Note: every value here is a machine-learned estimate of the named method's result; none was calculated or measured. Some random noise has been added.

As for the Ir(111)/orthorhombic perovskite-type CaSnO3(001) interface with a sheet density of 1.0e15 F atoms per cm² (remark: this method failed a lab check: a work of adhesion's change between two substrates), the relaxed adhesion energy (work per area to split the interface, minimized over which surface keeps the impurity) with estimated r2SCAN+rVV10 comes out at about 2.10 J/m².
Based on estimated r2SCAN+rVV10, the relaxed separation work for the Ba(110)/N-ended Ti3AlN(001) (antiperovskite structure) stack with a sheet density of 1.3e15 Mn atoms per cm² between the layers (remark: this method has passed no lab check, and failed one on pairs that react) is estimated at 2.4 J/m2.
According to estimated r2SCAN+rVV10, the relaxed work of adhesion for the Rh(111)/PtSi(011) (MnP structure) stack with 5.1e14 atoms/cm² of N between the layers (remark: this method has passed no lab check, and failed one on pairs that react) equals 2.28 J/m2.
With estimated r2SCAN+rVV10, the relaxed work of adhesion for the interface between W(110) and TaN(10-10) (tungsten carbide structure) containing 2.4e14 atoms/cm² of H (remark: this method has passed no lab check, and failed one on pairs that react) is 3.08 J/m².
For the Pt(111)/rutile-type IrO2(110) stack with 0.42 ML of Cl between the layers (remark: not checked against measurements), the relaxed work of adhesion at the estimated r2SCAN level of theory is 0.5 J/m2.
The estimated r2SCAN+rVV10 functional places the work of separation (relaxed separated slabs minus the joined interface, per unit area, with the impurity on its preferred side) for the In(101)/ZnO(11-20) (wurtzite structure) junction incorporating a sheet density of 1.2e15 H atoms per cm² (remark: this method failed a lab check: a work of adhesion's change between two substrates) at 0.48 J/m².
At the estimated r2SCAN+rVV10 level, the relaxed interfacial work of separation for the Sn(100)/Mo-ended cubic perovskite-type SrMoO3(001) stack with Cl at 6.4 atoms per nm² between the layers (remark: this method has passed no lab check, and failed one on pairs that react) is about 0.5 J/m².
Turning to an interface holding B at 4.3 atoms per nm² between Ni(111) and MgGa2O4(001) (spinel structure) (remark: not checked against measurements), the estimated r2SCAN relaxed work of separation (cost per unit area of detaching the film, with the impurity on the more favourable face) amounts to 1.8 J/m2.
The estimated r2SCAN relaxed film-substrate work of separation for a film of Na(110) on rhombohedral perovskite-type LaAlO3(11-20) with 8.7 C atoms per square nanometre at the interface (remark: not checked against measurements) is about 0.62 J/m2.
Using estimated r2SCAN, we find that the relaxed interfacial work of separation for a film of Bi(0001) on CoSi2(110) (fluorite structure) with 1.3e15 atoms/cm² of F at the interface (remark: not checked against measurements) is 0.1 J/m2.
Property: relaxed film-substrate work of separation; system: La(001) deposited over a sheet density of 1.1e15 Mn atoms per cm² on B-ended TiB2(0001) (aluminium diboride structure) (remark: not checked against measurements); estimated r2SCAN value: 3.2 J/m².
In the estimated r2SCAN description of the W(110)-on-rhombohedral trifluoride-type AlF3(01-12) interface carrying a sheet density of 8.3e14 Cl atoms per cm² (remark: not checked against measurements), the relaxed work of separation is 0.20 J/m².
The relaxed work of adhesion for the Pt(111)/ZnO(11-20) (wurtzite structure) boundary decorated with 1.4e15 atoms/cm² of H (remark: not checked against measurements), according to estimated r2SCAN, is about 1.4 J/m².
If you need the relaxed separation energy per unit area for the Co(0001)/TiO2-ended SrTiO3(001) (cubic perovskite structure) junction incorporating a sheet density of 5.3e14 H atoms per cm² (remark: this method failed a lab check: a work of adhesion's change between two substrates), estimated r2SCAN+rVV10 gives 0.90 J/m2.
We consider an overlayer of Mg(0001) on LiF(110) (rock salt structure) with 5.1 atoms/nm² of Mn at the buried interface (remark: not checked against measurements), for which the estimated r2SCAN relaxed work of separation (impurity left on the energetically preferred surface) is about 1.0 J/m².
The short answer is that the estimated r2SCAN work of separation (relaxed, with the impurity staying on whichever surface gives the lower energy) for an interface holding Cl at a coverage of 0.19 ML between Cu3Au(111) and rutile-type IrO2(101) (remark: not checked against measurements) is 0.77 J/m2.
Property: relaxed work of adhesion; system: CoAl(110) in contact with Ta-ended TaN(10-11) (tungsten carbide structure) across an interface containing a sheet density of 1.2e15 C atoms per cm² (remark: not checked against measurements); estimated r2SCAN value: 3.08 J/m2.
